Estimates, from a fitted model

For each compound: ML-estimated ionisation energy [electron-volts]; ML-estimated mean atomic volume [Å³]
CuC0.99Si0.01SNI0.04, 5.64 17.32
CdFe2S4, 6.15 20.8
Pd3Cs2O4, 3.22 20.2
NiBSN, 5.99 11.92
SnH5CN2Cl3, 6.83 15.35
Ho3Sb2P3In2, 4.64 25.3
In0.8807Ga0.0464Te, 5.09 31.6
Rb3B6H12S4Br, 6.65 15.01
Sn0.7Pb0.3Cl2 [Pnma], 6.87 26.6
Zr3MnCsS3N3, 4.23 19.06
LiBe0.95Mg0.05P, 3.99 13.50
C4CdCuN4O4 [Pbcn], 7.34 15.37
Rb3Sb2Cl9, 6.36 31.8
BaCaSeF, 3.94 25.0
Ga0.33In0.67P, 5.73 23.6
SnCr2Te4, 4.93 26.7
ytterbium dioxide (YbO2), 5.65 12.00
PbSrSeF [P4/nmm], 4.77 24.0
NiAsS3, 6.21 18.82
Zn1.53Ge0.47S2, 6.37 20.5
GeH6C0.96O0.04I3N3, 5.99 18.78
CaSi7P10, 5.43 19.66
RbK2As, 2.02 35.7
CH6NSnF3 [Pc], 7.47 10.16
thallium triiodide (TlI3), 6.46 41.3